The following values are all machine-learning estimates of the named functional's results, rather than calculations or measurements. Some random noise has been added.

According to ML-predicted HSE06, the Eb (neutral pair from neutral constituents, isolated defects minus complex) for a phosphorus atom occupying an oxygen lattice site paired with a tungsten atom occupying a beryllium lattice site in wurtzite BeO equals 8.1 eV.
The short answer is that the ML-predicted r²SCAN interfacial work of separation (both surfaces relaxed, impurity retained by the one that binds it more strongly) for Sn(100) in contact with Li3PO4(110) (lithiophosphate type) across an interface containing nitrogen at 0.33 monolayer coverage (remark: not checked against measurements) is about 0.2 J m⁻².
The ML-predicted HSE06 value of the binding energy for neutral pair from neutral constituents (> 0 is attractive) for the Sr-P pair (Sr_B–P_B) in h-BN is about 4.2 eV.
Our ML-predicted HSE06 estimate of the binding energy (neutral pair from neutral constituents, positive if bound) for the (Co_Ge + Pd_i) complex in α-Ge is 1.07 eV.
Modelling Al on Ca's site next to S on F's site in CaF2 (Fm-3m) with ML-predicted HSE06, one finds that the binding energy (positive if they attract) (between neutral defects) is about 5.9 eV.
What does ML-predicted r²SCAN give for the segregation energy of one copper atom in an interstitial position placed at the YIn3-on-Ge(111) interface (remark: an idealized interface)? -1.2 eV.
The ML-predicted HSE06 data give the binding energy of the added interstitial for a dopant-vacancy complex of composition SV in diamond-cubic Ge (Fd-3m) with an extra aluminum atom between lattice sites attached (remark: all defects neutral) as about 5.0 eV.
The E_b for neutral pair from neutral constituents (energy cost of separating the pair) for Bi on Ge's site next to Cr on Ge's site in diamond-cubic Ge (Fd-3m), according to ML-predicted HSE06, is 1.2 eV.
In the case of the vacancy-centred GaV cluster in diamond cubic Si (Fd-3m) with an extra copper atom between lattice sites attached, the trapping energy (energy released when the neutral cluster binds one more neutral interstitial) from ML-predicted HSE06 is about 3.4 eV.
Turning to the O self-interstitial adjacent to a C atom occupying a Ga lattice site (O_i–C_Ga) in monoclinic Ga2O3, the ML-predicted HSE06 Eb (positive means attraction) for neutral pair from neutral constituents amounts to about 2.4 eV.
With exchange and correlation described by ML-predicted r²SCAN+rVV10, the work of separation after relaxation for the Mo(110)/Na2O(111) (antifluorite type) junction incorporating magnesium at 6.7 atoms per nm² (remark: this method failed a lab check: a work of adhesion's change between two substrates) is 1.70 J m⁻².
If you need the binding energy (positive if they attract) (between neutral defects) for Te on C's site next to interstitial Al in C (Fd-3m), ML-predicted HSE06 gives about 0.0 eV.
Within ML-predicted r²SCAN, the interfacial segregation energy (energy at the preferred interface site, taking the semiconductor interior as zero) for an extra hafnium atom between lattice sites at the plane of contact between ScNi2Ga (relaxed from COD 1523490) and Si(110) (remark: an idealized interface) comes to about -2.22 eV.
With the ML-predicted HSE06 functional, the binding energy (positive if they attract) (between neutral defects) for the vacancy–Cl complex (v<sub>P</sub>–Cl<sub>i</sub>) in gallium(III) phosphide (GaP) works out to about 5.57 eV.
Estimated relaxed work of separation (cost per unit area of detaching the film, with the impurity on the more favourable face) for Re(0001) bonded to AlN(11-20) (wurtzite type) with chlorine at a coverage of 3/4 ML in between (remark: this method failed its lab check) (ML-predicted r²SCAN+rVV10): 0.9 J m⁻².
The relaxed separation energy per unit area that ML-predicted r²SCAN assigns to the CuPd(110)/IrO2(100) (rutile type) stack with 9.4e14 hydrogen atoms per square centimetre between the layers (remark: not checked against measurements) is about 1.08 J m⁻².
